Estimates for ideal, clean interfaces

Pt2Si(100) deposited on AlAs(110) by ML-r2SCAN+rVV10 (remark: this method failed a lab check: work of separation) => work of separation 1.88 J/m²
F-43m ScAuSn(110) on P-3m1 HfS2(0001) by ML-r2SCAN+rVV10 => work of separation 0.74 J/m²
R-3m Bi(0001) on F-43m AlP(100) by ML-r2SCAN+rVV10 (remark: this method failed a lab check: work of separation) => work of separation 0.51 J/m²
Nb3Au(100) deposited on Sr3SnO(110) by ML-r2SCAN+rVV10 => work of separation 1.5 J/m²
Os(0001) deposited on HfMo2(110) by ML-r2SCAN+rVV10 => work of separation 5.56 J/m²
Nb21S8(110) deposited on Rh(111) by ML-r2SCAN+rVV10 => work of separation 5.18 J/m²
Pm-3m HoRh(110) on P-6m2 TaN(10-10) by ML-r2SCAN+rVV10 => work of separation 2.75 J/m²
P42/m PdS(001) on Pa-3 ZnSe2(100) by ML-r2SCAN+rVV10 => work of separation 0.72 J/m²
CoSi(100) deposited on Ga3PO7(11-20) by ML-r2SCAN+rVV10 (remark: this method failed a lab check: work of separation) => work of separation 2.33 J/m²
TaO2(100) deposited on HoTl(100) by ML-r2SCAN+rVV10 => work of separation 2.44 J/m²
Sr3SnO(110) deposited on Ac(111) by ML-r2SCAN+rVV10 => work of separation 0.74 J/m²
hexagonal Co(0001) deposited on Au(100) by ML-r2SCAN+rVV10 => work of separation 3.29 J/m²
LaMg2(100) deposited on Lu(10-11) by ML-r2SCAN+rVV10 => work of separation 2.02 J/m²
InBi(001) deposited on PtTe2(0001) by ML-r2SCAN+rVV10 => work of separation 0.38 J/m²
I4/mcm Cr5B3(001) on Fm-3m Al(100) by ML-r2SCAN+rVV10 => work of separation 5.03 J/m²
Ta(110) deposited on AlInP2(100) [zincblende (110)] by ML-r2SCAN+rVV10 (remark: this method failed a lab check: work of separation) => work of separation 2.8 J/m²